ML-r2SCAN gives Cu alloyed with As (T = 450 K) a free energy change per solute atom on segregation from the bulk to grain boundaries of -0.63 eV.
ML-r2SCAN predicts that W alloyed with C (T = 400 K) has a free energy change per solute atom on segregation from the bulk to grain boundaries of -2.82 eV.
ML-r2SCAN gives Mo alloyed with Sb (T = 600 K) a free energy change per solute atom on segregation from the bulk to grain boundaries of -1.13 eV.
ML-r2SCAN gives In in Au at 450 K a free energy change per solute atom on segregation from the bulk to grain boundaries of -0.27 eV.
ML-r2SCAN gives Mo alloyed with Re (T = 550 K) a free energy change per solute atom on segregation from the bulk to grain boundaries of -0.32 eV.
ML-r2SCAN predicts that Br in Pt at 750 K has a free energy change per solute atom on segregation from the bulk to grain boundaries of -0.95 eV.
ML-r2SCAN predicts that Rh in Ta at 550 K has a free energy change per solute atom on segregation from the bulk to grain boundaries of -0.61 eV.
ML-r2SCAN gives Rh alloyed with Co (T = 700 K) a free energy change per solute atom on segregation from the bulk to grain boundaries of -0.18 eV.